compound  functional  remark  result
In0.625Al0.375P/In0.375Ga0.625As heterojunction, coherently strained to (001)-oriented Zn0.625Cd0.375Se  ML-HSE06+SOC  this method failed a lab check  valence band step from In0.375Ga0.625As to In0.625Al0.375P -0.62 eV
ZnO/In0.125Al0.875N on In0.0625Ga0.9375N(10−10)  ML-HSE06+SOC  this method failed a lab check  valence band step from In0.125Al0.875N to ZnO 0.45 eV
In0.3125Ga0.6875P0.25Sb0.75/Zn0.1875Mg0.8125Se heterojunction, coherently strained to (001)-oriented InP  ML-HSE06+SOC  this method failed a lab check  valence band step from Zn0.1875Mg0.8125Se to In0.3125Ga0.6875P0.25Sb0.75 2.28 eV
In0.5625Ga0.4375As0.9375P0.0625/CdSe heterojunction, coherently strained to (001)-oriented InP  ML-HSE06+SOC  this method failed a lab check  valence band step from CdSe to In0.5625Ga0.4375As0.9375P0.0625 0.69 eV
In0.625Al0.375P/In0.4375Ga0.5625P heterojunction, coherently strained to (110)-oriented GaAs  ML-HSE06+SOC  this method failed a lab check  valence band step from In0.4375Ga0.5625P to In0.625Al0.375P -0.11 eV
In0.3125Ga0.6875As/MgS heterojunction, coherently strained to (110)-oriented GaAs  ML-HSE06+SOC  this method failed a lab check  valence band step from MgS to In0.3125Ga0.6875As 2.54 eV
In0.125Al0.875N/Al0.375Ga0.625N heterojunction, coherently strained to (10−10)-oriented ZnO  ML-HSE06+SOC  this method failed a lab check  valence band step from Al0.375Ga0.625N to In0.125Al0.875N -0.25 eV
InAs0.125P0.875/In0.0625Al0.9375As on InP(001)  ML-HSE06+SOC  this method failed a lab check  valence band step from In0.0625Al0.9375As to InAs0.125P0.875 -0.02 eV
Al0.75Ga0.25As/Zn0.5625Mg0.4375Se heterojunction, coherently strained to (001)-oriented InP  ML-HSE06+SOC  this method failed a lab check  valence band step from Zn0.5625Mg0.4375Se to Al0.75Ga0.25As 1.04 eV
AlSb/In0.75Al0.25As0.75Sb0.25 heterojunction, coherently strained to (001)-oriented InAs  ML-HSE06+SOC  this method failed a lab check  valence band step from In0.75Al0.25As0.75Sb0.25 to AlSb 0.11 eV
Al0.5625Ga0.4375As0.875Sb0.125/In0.1875Ga0.8125As0.0625P0.9375 heterojunction, coherently strained to (110)-oriented GaAs  ML-HSE06+SOC  this method failed a lab check  valence band step from In0.1875Ga0.8125As0.0625P0.9375 to Al0.5625Ga0.4375As0.875Sb0.125 0.31 eV
InAs0.8125Sb0.1875/Al0.3125Ga0.6875As0.8125Sb0.1875 heterojunction, coherently strained to (110)-oriented InAs  ML-HSE06+SOC  this method failed a lab check  valence band step from Al0.3125Ga0.6875As0.8125Sb0.1875 to InAs0.8125Sb0.1875 0.01 eV
AlSb/MgSe0.625Te0.375 heterojunction, coherently strained to (001)-oriented In0.5625Al0.4375As  ML-HSE06+SOC  this method failed a lab check  valence band step from MgSe0.625Te0.375 to AlSb 1.60 eV
Al0.9375Ga0.0625P/Al0.6875Ga0.3125As heterojunction, coherently strained to (001)-oriented GaAs  ML-HSE06+SOC  this method failed a lab check  valence band step from Al0.6875Ga0.3125As to Al0.9375Ga0.0625P -0.49 eV
InP/In0.875Ga0.125As heterojunction, coherently strained to (110)-oriented AlSb  ML-HSE06+SOC  this method failed a lab check  valence band step from In0.875Ga0.125As to InP -0.29 eV
MgS0.4375Se0.5625/InAs heterojunction, coherently strained to (001)-oriented ZnTe  ML-HSE06+SOC  this method failed a lab check  valence band step from InAs to MgS0.4375Se0.5625 -1.76 eV